## YMgCo2Ge2 (space group P-3m1)
ML-r²SCAN results
shear modulus: 66 GPa

## NaTaO$_3$(010) (orthorhombic perovskite type)/Pb(001) interface
ML-r2SCAN+rVV10 with HSE06 band edges results
Schottky barrier height for electrons: 0.61 eV